rhombohedral Ti2Ru2W3N2O15 [R-3m, no. 166]; ML-r2SCAN+rVV10; electron effective mass: 1.25 m0
Co(0001)/PtSe2 monolayer contact; ML-r2SCAN+rVV10; unrelaxed interfacial cleavage energy: 1.48 J m-2
InxGa1−xAs (x = 0.4375)/InxGa1−xP (x = 0.625) heterojunction grown on Ge(110); ML-HSE06 + SOC (remark: this method failed a lab check); E_v(first layer) - E_v(second layer): 0.60 eV
tetragonal Ga2SiTe [I-42d, no. 122], (110) surface plane; ML-DFT (r2SCAN); ΔE_NH3* (r2SCAN): -0.99 eV
cubic BeSb2Se4 [Fd-3m, no. 227]; ML-DFT (r2SCAN); hole effective mass: 0.51 m0
glassy Ta13.7Si11.3Sr9.2O65.9; ML-DFT (r2SCAN) (remark: a learned potential made the glass); static relative permittivity ε_r: 11.2
GaAs0.5Sb0.5/Cd0.9375Mg0.0625S0.9375Se0.0625 on InP(001); ML-HSE06 + SOC (remark: this method failed a lab check); E_c(second layer) - E_c(first layer): -0.38 eV
orthorhombic Rh2HfIn3 [Cmmm, no. 65]; ML-DFT (r2SCAN); ΔE_f: -0.52 eV/atom
Ba2LaAlS5 [Cmc21]; ML-r2SCAN and r2SCAN+rVV10; clamped-ion dielectric permittivity ε(∞): 4.89
Ta2Ni on diamond(111); ML-DFT (r2SCAN); specific interface energy γ_i: 3.11 J m-2
hexagonal Sc3IrGa2Al3 [P-62m, no. 189], (21-31) surface plane; ML-DFT (r2SCAN); work function: 4.03 eV
monoclinic Ba3Au4Bi2 [C2/m, no. 12], neutral gold vacancy (VAu), Au-rich; ML-DFT (r2SCAN); energy of formation: 0.81 eV
GaBr3 in bilayer form; ML-r2SCAN+rVV10 (remark: this method failed a lab check); energy per unit area required to separate the layers: 0.170 J m-2
orthorhombic Li2SiO3 [Cmc2_1, no. 36], evaluated at temperature T = 300 K; ML-DFT (r2SCAN); lattice contribution to thermal conductivity in the isotopically pure limit: 13.7 W/m-K
orthorhombic Ba2MnF6 [Cmce, no. 64]; ML-DFT (r2SCAN); modulus of rigidity (G): 22.8 GPa
monoclinic Pb2FeTeO6 [P2_1/c, no. 14]; ML-r2SCAN+U and HSE06; static ε_r: 48.2
monoclinic Sr5Nb4O15 [Cc, no. 9]; ML-DFT (r2SCAN); electron effective mass: 1.75 m0
In0.0625Ga0.9375N/Mg0.375Cd0.0625Zn0.5625O on GaN(10−10); ML-HSE06 + SOC (remark: this method failed a lab check); E_v(first layer) - E_v(second layer): 0.33 eV
glassy In13.4Mg11Ga9Zr7.3O59.3; ML-DFT (r2SCAN) (remark: a learned potential made the glass); static relative permittivity ε_r: 15.1
tetragonal Hf3Ni2Sb3Pt [P-4m2, no. 115]; ML-DFT (r2SCAN); free-carrier plasma frequency: 2.77 eV
triclinic Ba2Ca3Si2N6 [P-1, no. 2]; ML-DFT (r2SCAN); optical dielectric constant calculated with r2SCAN: 5.15
orthorhombic La2Co3As5 [Ibam, no. 72], (011) surface plane; ML-DFT (r2SCAN); work function: 4.17 eV
BiGaO3/KNbxSb1−xO3 (x = 0.75) heterojunction grown on BiSc0.5In0.5O3(001); an ML model of a dielectric-dependent hybrid + SOC (remark: this method failed a lab check); E_v(first layer) - E_v(second layer): 0.79 eV
ZnSe/InxAl1−xAs (x = 0.4375) heterojunction grown on InP(001); ML-HSE06 + SOC (remark: this method failed a lab check); E_v(first layer) - E_v(second layer): -0.46 eV
CrSe in bilayer form; ML-r2SCAN+rVV10 (remark: this method failed a lab check); energy per unit area required to separate the layers: 0.410 J m-2
P4/mmm MnPd(101) on C2/c Nb2O5(111); ML-r2SCAN+rVV10 (remark: this method failed a lab check); work per unit area to separate the interface into two free surfaces: 1.29 J m-2
Ti6PtO12 [R-3]; ML-DFT (PBEsol); bulk modulus B_0: 218 GPa
theophrastite (Ni(OH)2); ML-r2SCAN+U; bulk modulus B_0: 69 GPa
crystalline Ti3Al on top of amorphous HfSiO4; ML-DFT (r2SCAN) (remark: a learned potential made the glass; this method failed a lab check); effective work function: 3.97 eV
Ge/Si0.84375Ge0.15625 on GaP(001); ML-HSE06 + SOC (remark: this method failed a lab check); E_c(second layer) - E_c(first layer): -0.35 eV
AlxGa1−xAs (x = 0.75)/AlP heterojunction grown on Al0.125Ga0.875P(001); ML-HSE06 + SOC (remark: this method failed a lab check); E_c(second layer) - E_c(first layer): -0.24 eV
NaAgTa2O4F4 [Pmmm]; ML-DFT (r2SCAN); hole effective mass: 4.7 m0